Wherever a method is named below, the value is a machine-learned estimate of what it would give, not a calculation or measurement. Some random noise has been added.

In the ML-predicted HSE06 description of the Se3SbV cluster in germanium (remark: all defects neutral), the total vacancy-dopant binding energy is about 7.98 eV.
We consider HfZn2 (relaxed from COD 7221109) on Si(110) with the Ga-on-Si substitution at the interface (remark: an idealized interface), for which the ML-predicted r2SCAN dopant segregation energy is about -1.07 eV.
System: a single Fe atom replacing Mo paired with a single Nb adatom at nearest-neighbour distance in monolayer MoSe2; functional: ML-predicted HSE06; binding energy (drop in energy from two distant neutral defects to one neutral pair): 3.95 eV.
Density functional theory with ML-predicted HSE06 puts the binding energy (neutral pair relative to its separate neutral parts, positive if bound) for a pair of adjacent defects in SiGe, ordered as zinc blende (the real alloy is random) comprising a vacancy left by a missing Ge atom and F on the Ge sublattice at 1.8 eV.
For the interstitial binding energy (relative to the existing neutral cluster and a distant neutral interstitial, positive if bound) of one Cu atom in an interstitial position attached to a vacant site bordered by one As in substitutional positions in silicon, ML-predicted HSE06 yields about 4.46 eV.
With ML-predicted HSE06, the neutral complex binding energy for Sc on the Si sublattice immediately neighbouring interstitial O in SiGe (F-43m) is about 1.1 eV.
Property: segregation energy per dopant atom; system: an interstitial Sc atom placed at the V (bcc)-on-Si(110) interface (remark: an idealized interface); ML-predicted r2SCAN value: about -3.0 eV.
Checked the ML-predicted r2SCAN best-site segregation energy (interface minus semiconductor interior) for IrSn2 on Si(110) with a single P atom replacing Si at the interface (remark: an idealized interface) and got about -0.5 eV.
